Approximate values: calculated results with some random noise added.

The approximate HSE06 + spin-orbit coupling prediction for the impurity segregation energy from the bulk of silicon contacted by amorphous Ti₀.₅₀Si₀.₅₀ (wide sample 5) with P in place of Si at site 6 of plane 4 (4 neighboring Si atoms) is about -0.5 eV.
Approximate PBE0 puts the binding energy of the complex ((Ge_{La}–N_{O})•••••••• formed from Ge_{La}• + N_{O}•••••••, positive = bound) for the nitrogen-germanium pair (N_{O}–Ge_{La}) in hexagonal lanthana (P-3m1) (remark: Ge_La–N_O(+8) may not be converged; the host may rearrange around N_O(+7); N_O(+7) may not be converged) at about 0.7 eV.
Checked the approximate r2SCAN+rVV10 with HSE06 band edges valence band step from Al₂O₃ to RbF for RbF (100) grown on monoclinic Al₂O₃ (100) and got about -2.8 eV.
The binding energy of the complex ((Al_{Si}–F_{O})× formed from Al_{Si}′ + F_{O}•, positive = bound) obtained with approximate HSE06 for the fluorine-aluminum pair (F_{O}–Al_{Si}) in zircon (ZrSiO₄) is about 1.09 eV.
The entry for carbon replacing germanium or silicon at the interface of Si₀.₅Ge₀.₅ grown on (001)-oriented germanium (at a coverage of 1.55 × 10¹⁴ atoms cm⁻²) (remark: the alloy is an ordered stand-in) records the approximate r2SCAN energy difference ΔE (Si site in the 2nd Si₀.₅Ge₀.₅ atomic plane minus main interfacial site) as about 0.0 eV.
At the approximate r2SCAN level, the energy barrier for migration within the (1 0 0) plane for Al migration by the interstitial mechanism in ZrO2 (P21/c, monoclinic, charge +3) is 2.21 eV.
The short answer is that the approximate HSE06 energy barrier for migration within the (0 0 1) plane for interstitial iron (Feᵢ) diffusion in 4H-silicon carbide (P6₃mc, q = +2) (remark: At the highest saddle the closed shell isn't the lowest electronic state; If the spin changes on the way, to 4 unpaired electrons, the barrier in r2SCAN could be as low as 2.48 eV; If the spin changes on the way, to 4 unpaired electrons, the barrier in HSE06 could be as low as 2.27 eV; If the spin changes on the way, to 2 unpaired electrons, the barrier in r2SCAN in the smaller cell could be as low as 2.63 eV) is about 3.1 eV.
Density functional theory with approximate r2SCAN puts the binding energy of the complex ((Ge_{Si}–Fᵢ)′ formed from Ge_{Si}× + Fᵢ′, positive = bound) for the fluorine-germanium pair (Fᵢ–Ge_{Si}) in 4H-silicon carbide at 0.3 eV.
Property: migration barrier for 3D percolation; system: interstitial gold (Auᵢ) diffusion in cuprite copper(I) oxide (Pn-3m, q = +1) (remark: The lowest form's or the saddle's largest moves, in the smaller cell and then in HSE06, add up to over 0.8 Å, so HSE06's value is less sure); approximate r2SCAN value: about 0.0 eV.
Modelling interstitial calcium (Caᵢ) diffusion in α-quartz silica (P3₂21, q = +2) with approximate r2SCAN, one finds that the migration energy along [0 0 1] is 0.43 eV.
The approximate r2SCAN data give the partitioning energy (bulk In₀.₅Ga₀.₅As minus bulk InP) for H as an interstitial at the interface of In0.5Ga0.5As on InP(001) (1.43×10¹⁴ per cm²) as about 0.0 eV.
Method: approximate r2SCAN+rVV10 with HSE06 band edges; property: valence band step from BiOI to WSi₂N₄; structure: BiOI/WSi₂N₄ bilayer (remark: this method failed a lab check: barrier for holes); value: 1.40 eV.
Approximate r2SCAN | IrRe on top of a-Al₂O₃ (remark: a learned potential made the glass) | rigid work of separation | 2.4 J/m²
Estimated conduction band step from SnS₂ to MgCl₂ for MgCl₂/SnS₂ bilayer (approximate r2SCAN+rVV10 with HSE06 band edges): 3.16 eV.
The approximate r2SCAN+rVV10 number for the work of separation (WoS) of P4/mmm Ba2Nb5O9(001) on P213 PdGa(100) is 0.9 J/m².
For the nickel–vacancy pair moving on the molybdenum sublattice in bcc molybdenum (Im-3m), the approximate r2SCAN binding energy of the solute-vacancy pair (positive when bound) is about 0.26 eV.
Based on approximate HSE06, the metastable charge-state transition level (1-/2-) under the CBM for the titanium-strontium pair (Ti_{Hf}–Sr_{Hf}) in o-hafnia (Pca2₁) is estimated at about 4.9 eV.
For the carbon-carbon pair (C_{O}–C_{O}) in HfZrO₄ (HZO) (Pc, ordered alloy structure) (remark: a level of C_O–C_O may be missing), the approximate HSE06 metastable charge-state transition level (2-/3-) under the CBM is about 0.4 eV.
